InP/InAlAs (In fraction 0.5) heterostructure, pseudomorphic on AlP0.3125Sb0.6875(001) by ML-HSE06 + spin-orbit coupling (remark: this method failed a lab check) -> electron barrier from the first layer into the second 0.21 eV
PtTe2/GaN(0001) interface by ML-DFT (r2SCAN) -> interface energy 1.40 J/m²
Ba5 Na6 O16 Si4 (No. 139) by ML-hybrid DFT (HSE06) -> electronic permittivity 2.80
Si2C3H6 (No. 167) by ML-DFT (r2SCAN) -> bulk modulus 38.8 GPa
Mg3Be2ZnSe6 (I4/mmm) by ML-DFT (r2SCAN) -> shear modulus 40.9 GPa
O4 Ta1 Y1 (No. 13), W_Ta defect by ML-DD-RSH-CAM (remark: further charges may be stable) -> transition level above valence band (0/-1) 5.20 eV
C14H9BrN2 (No. 4) by ML-hybrid DFT (HSE06) -> electronic permittivity 3.19
Fe1 Ir1 Rh1 Ta1 (No. 119) by ML-DFT (r2SCAN) -> predicted band gap 0.00 eV
Br6 Rb2 Sb1 Tl1 (No. 225) by ML-r2SCAN+rVV10 -> formation energy -1.21 eV per atom
Ba1 Ge5 O16 Ra6 (No. 8) by ML-r2SCAN+rVV10 -> shear modulus 34.4 GPa
Ca4P2O(001) covered by cubic ZnS(110) by ML-r2SCAN+rVV10 with HSE06 band edges -> valence offset (film less substrate) -1.08 eV
Be2 Mg1 N2 (No. 164), evaluated at temperature T = 300 K by ML-DFT (r2SCAN) -> isotopically pure lattice thermal conductivity 44 W/(m K)